Machine-learning estimates, not calculations

{"formula": "hexagonal SiC", "sg": "P6₃mc", "case": "Cuᵢ migration, 4H, charge state +2", "xc": "ML-predicted DFT (r2SCAN)", "migration barrier [eV]": 1.34}
{"formula": "C", "sg": "Fd-3m", "case": "Ag migration by the interstitial mechanism, diamond-cubic, charge 0", "xc": "ML-estimated DFT (r2SCAN)", "migration barrier [eV]": 1.76}